## Bi4InY3O12 in P-421m
ML-DFT-r2SCAN results
κL (avg., isotopically pure, 300 K, r2SCAN-BTE): 2.3 W m-1 K-1

## V2ZnTeSeO10 in P-1, at 300 K
ML-DFT-r2SCAN results
isotope-pure lattice thermal conductivity (LTC): 2.3 W m-1 K-1

## Ga3CuAs2Te2 in P-4m2
ML-r2SCAN+rVV10 results
κL (avg., isotopically pure, 300 K, r2SCAN-BTE): 14 W m-1 K-1

## CoSr3Te3P6O25 in I-42m, temp. 300 K
ML-DFT-r2SCAN results
isotope-pure lattice thermal conductivity (LTC): 1.1 W m-1 K-1

## strontium ferrate(VI) in I41/amd, temp. 300 K
ML-DFT-r2SCAN results
isotope-pure lattice thermal conductivity (LTC): 4 W m-1 K-1

## Cu3Ni2O4F2 in I4/mmm, temp. 300 K
ML-DFT-r2SCAN results
isotope-pure lattice thermal conductivity (LTC): 11 W m-1 K-1

## CrCoO3 in P-1, temp. 300 K
ML-r2SCAN+U results
isotope-pure lattice thermal conductivity (LTC): 36 W m-1 K-1

## GaScS3 in Cmc21
ML-r2SCAN+rVV10 results
κL (avg., isotopically pure, 300 K, r2SCAN-BTE): 9 W m-1 K-1

## ScYBa2Se5 in R3m
ML-DFT-r2SCAN results
κL (avg., isotopically pure, 300 K, r2SCAN-BTE): 1.7 W m-1 K-1

## LiMnO5P in Cc, temp. 300 K
ML-r2SCAN+U results
isotope-pure lattice thermal conductivity (LTC): 6 W m-1 K-1

## CdZnGe2P4 in I-42d, temperature: 300
ML-DFT-r2SCAN results
κL (avg., isotopically pure, 300 K, r2SCAN-BTE): 21 W m-1 K-1

## AlY3O7 in Amm2, temp. 300 K
ML-DFT-r2SCAN results
isotope-pure lattice thermal conductivity (LTC): 4 W m-1 K-1

## SrCu2Si2O7 in Pnma, at 300 K
ML-DFT-r2SCAN results
isotope-pure lattice thermal conductivity (LTC): 3 W m-1 K-1

## cubic double perovskite TaScSr2O6
ML-DFT-r2SCAN results
κL (avg., isotopically pure, 300 K, r2SCAN-BTE): 4 W m-1 K-1

## Pb4SnTi3O12 in I4mm, at 300 K
ML-DFT-r2SCAN results
isotope-pure lattice thermal conductivity (LTC): 2.2 W m-1 K-1

## AgZrMgLi3Se4 in P212121
ML-r2SCAN+rVV10 results
κL (avg., isotopically pure, 300 K, r2SCAN-BTE): 1.0 W m-1 K-1

## AgYCaSe3 in P21/m, temp. 300 K
ML-r2SCAN+rVV10 results
isotope-pure lattice thermal conductivity (LTC): 1.3 W m-1 K-1

## BeSiBiP in P1
ML-DFT-r2SCAN results
κL (avg., isotopically pure, 300 K, r2SCAN-BTE): 31 W m-1 K-1

## Ta2Ba2O7 in Immm, temp. 300 K
ML-DFT-r2SCAN results
isotope-pure lattice thermal conductivity (LTC): 4 W m-1 K-1

## BaInZrF6 in P21, temp. 300 K
ML-r2SCAN+U results
isotope-pure lattice thermal conductivity (LTC): 0.6 W m-1 K-1

## Ag4Al4As2SeS8 in I-4m2, temp. 300 K
ML-r2SCAN+rVV10 results
isotope-pure lattice thermal conductivity (LTC): 1.1 W m-1 K-1

## cesium tetrachlorocuprate in Cmce, temp. 300 K
ML-r2SCAN+rVV10 results
isotope-pure lattice thermal conductivity (LTC): 0.7 W m-1 K-1

## beryllium selenide in P-3m1, temp. 300 K
ML-r2SCAN+rVV10 results
isotope-pure lattice thermal conductivity (LTC): 63 W m-1 K-1

## NiTlSc4Se7O in P-1, temp. 300 K
ML-DFT-r2SCAN results
isotope-pure lattice thermal conductivity (LTC): 1.0 W m-1 K-1